Learned estimates of DFT results for real and hypothetical materials (not first-principles results):

BaSnS3 (Pnma) / ML-r²SCAN and r²SCAN+rVV10 / refractive index 2.62
MgRu2O6 (P-31m) / ML-r²SCAN and HSE06 / refractive index 2.75
MgCr2O7 (P2_1) / ML-hybrid DFT (HSE06) / refractive index 1.71
Ca2CrO5 (Pnma) / ML-hybrid DFT (HSE06) / refractive index 1.93
Ra3ZnNb2O9 (P-3m1) / ML-r²SCANh, of the electrons alone, at long wavelengths / refractive index 2.14
RaCoO3 (R-3) / ML-PBEsol+U / refractive index 2.71
Th2Be3CdTe4Se4 (I-42m) / ML-HSEsol, of the electrons alone, at long wavelengths / refractive index 2.77
Sr2Bi2O2S3 (Pnnm) / ML-r²SCAN and r²SCAN+rVV10 / refractive index 2.62
MgAlSbTe (Pmn2_1) / ML-r²SCAN and r²SCAN+rVV10 / refractive index 2.69
K2CoGeO4 (P-1) / ML-HSE06, on the structure from r²SCAN+U, of the electrons alone, at long wavelengths / refractive index 1.67
La2Al4H32C18O19 (P-1) / ML-hybrid DFT (HSE06) / refractive index 1.593
KFe2Se3 (Cmcm) / ML-r²SCAN+rVV10 and HSE06 / refractive index 2.52
LaZnPO (P4/nmm) / ML-DFT (r2SCAN) / refractive index 2.85
Y2Hf2O5Te2 (I4/mmm) / ML-DFT (r2SCAN) / refractive index 2.41
Al2SnSe (I-42d) / ML-hybrid DFT (HSE06) / refractive index 3.20
MgTi(BO3)2 (R-3) / ML-hybrid DFT (HSE06) / refractive index 1.91